Estimates for ideal, clean interfaces

ML-predicted r2SCAN+rVV10 run on trigonal Co2AlSi2(0001)/hcp Lu(10-10) stack finished: work of separation = 3.7 J/m^2
ML-predicted r2SCAN+rVV10 run on cubic ZrRu(100)/cubic VN(100) stack finished: work of separation = 3.5 J/m^2
ML-predicted r2SCAN+rVV10 run on cubic TaIr3(111)/cubic TiIr3(111) stack finished: work of separation = 6.5 J/m^2
ML-predicted r2SCAN+rVV10 run on tetragonal BaMoO4(001)/orthorhombic CoAsS(100) stack finished: work of separation = 0.9 J/m^2
ML-predicted r2SCAN+rVV10 run on P63/mmc Os(0001) on P-3m1 ZrTe2(0001) finished: work of separation = 1.2 J/m^2
ML-predicted r2SCAN+rVV10 run on hexagonal Nd(0001)/trigonal AlPO4(0001) stack (remark: this method failed a lab check: work of separation) finished: work of separation = 2 J/m^2
ML-predicted r2SCAN+rVV10 run on orthorhombic BaAu2P4(011)/marcasite-type OsSb2(010) stack finished: work of separation = 1.5 J/m^2
ML-predicted r2SCAN+rVV10 run on cubic DyH2(110)/cubic Ca(111) stack finished: work of separation = 1 J/m^2